Estimates for ideal, clean interfaces

compound & method & remark & result \\
\hline
Ta$_{4}$AlC$_{3}$ (0001)/MgO$_{2}$H$_{2}$ (0001) interface & estimated r²SCAN+rVV10 & this method failed a lab check: work of separation & work of interfacial separation 0.63 J m-2 \\
Re (0001)/C54-structured TiSi$_{2}$ (010) & estimated r²SCAN+rVV10 & this method has passed no lab check, and failed one on pairs that react & work of separation (WoS) 4.03 J m-2 \\
YNi$_{2}$ (111)/TmTl (111) interface & estimated r²SCAN+rVV10 & - & work of interfacial separation 3.1 J m-2 \\
P21/c Ca3WO6(001) on P4mm PbTiO3(100) & estimated r²SCAN+rVV10 & - & work of interfacial separation 2.94 J m-2 \\
Pt$_{2}$Si (100)/cubic SrZrO$_{3}$ (100) interface & estimated r²SCAN+rVV10 & this method failed a lab check: work of separation & work of interfacial separation 1.23 J m-2 \\
TaIr$_{3}$ (100)/Nb$_{2}$Se$_{3}$ (10$\bar{1}$) interface & estimated r²SCAN+rVV10 & - & work of interfacial separation 2.13 J m-2 \\
P6422 TaSi2(10-11) on I4/mcm Nb5Si3(110) & estimated r²SCAN+rVV10 & - & work of interfacial separation 3.97 J m-2 \\
Ti$_{3}$AlC$_{2}$ (0001)/MgCu$_{2}$ (100) interface & estimated r²SCAN+rVV10 & - & work of interfacial separation 3.31 J m-2 \\
HfN (100)/MgBe$_{2}$N$_{2}$ (10$\bar{1}$1) interface & estimated r²SCAN+rVV10 & this method failed a lab check: work of separation & work of interfacial separation 0.78 J m-2 \\
Cmcm YGe(111) on P-62m Pd2Ge(10-10) & estimated r²SCAN+rVV10 & - & work of interfacial separation 2.61 J m-2 \\
Sr$_{3}$SiO (100)/CsAu (110) interface & estimated r²SCAN+rVV10 & - & work of interfacial separation 0.66 J m-2 \\
P63/mmc Sr(0001) on P-31c Ti6O(0001) & estimated r²SCAN+rVV10 & - & work of interfacial separation 1.83 J m-2 \\